Predictions of a model fitted to DFT for known or invented materials:

| crystal | symmetry | method | static dielectric constant κ |
|---|---|---|---|
| Al3Nb3SrSi2O14 | P3m1 | ML-r²SCAN | 11.9 |
| Ge2SbAs3 | Pbam | ML-r²SCAN and r²SCAN+rVV10 | 13.2 |
| FeSnMgF6 | P-31c | ML-r²SCAN+U and HSE06 | 17.7 |
| MgGeN2 | I-42d | ML-r²SCAN | 8.7 |
| CrLa2SrO6 | P-1 | ML-r²SCAN+U and HSE06 | 31.0 |
| ScLiSiO4 | Pccm | ML-r²SCAN | 10.7 |
| Cd2CaAs2 | P-3m1 | ML-r²SCAN and r²SCAN+rVV10 | 20.9 |
| C12H9Cl2N3O4 | P-1 | ML-r²SCAN and r²SCAN+rVV10 | 4.32 |